Estimates for ideal, clean interfaces

At the ML-r2SCAN+rVV10 level, hexagonal C (0001) grown on orthorhombic ScSi (111) shows a work of separation of 0.29 J/m².
At the ML-r2SCAN+rVV10 level, hexagonal Pd₂Si (10-10) grown on tetragonal BaHI (001) (remark: this method failed a lab check: work of separation) shows a work of separation of 0.59 J/m².
According to ML-r2SCAN+rVV10, orthorhombic LaRh (001) grown on CsCl-type NdCd (100) has a work of separation of 2.21 J/m².
According to ML-r2SCAN+rVV10, Pt₃Sn (111)/B-ended MgB₂ (0001) (remark: this method has passed no lab check, and failed one on pairs that react) has a work of separation of 3.42 J/m².
At the ML-r2SCAN+rVV10 level, Pnma Pd3B(010) on P63/mmc Hf(10-10) shows a work of separation of 4.84 J/m².
At the ML-r2SCAN+rVV10 level, tetragonal YSi₂ (001) grown on monoclinic InGa₃N₄ (010) [wurtzite (11-20)] (remark: this method failed a lab check: work of separation) shows a work of separation of 1.99 J/m².
According to ML-r2SCAN+rVV10, Re (0001)/YTaO₄ (−111) (remark: this method failed a lab check: a work of adhesion's change between two substrates) has a work of separation of 1.5 J/m².
At the ML-r2SCAN+rVV10 level, Cr (110)/ScB₂ (10−11) (remark: this method has passed no lab check, and failed one on pairs that react) shows a work of separation of 3.72 J/m².
At the ML-r2SCAN+rVV10 level, cubic LuPd (110) grown on tetragonal FePt (100) shows a work of separation of 3.61 J/m².
At the ML-r2SCAN+rVV10 level, I4/mmm Mn3Ga(001) on Pm-3m BaSnO3(100) (remark: this method failed a lab check: work of separation) shows a work of separation of 2.45 J/m².
At the ML-r2SCAN+rVV10 level, cubic InP (111)B grown on 4H-CdBr₂ (0001) [4H polytype] shows a work of separation of 0.23 J/m².
According to ML-r2SCAN+rVV10, cubic PmPo (100) grown on rhombohedral LaAlO₃ (10-14) (remark: this method failed a lab check: work of separation) has a work of separation of 1.28 J/m².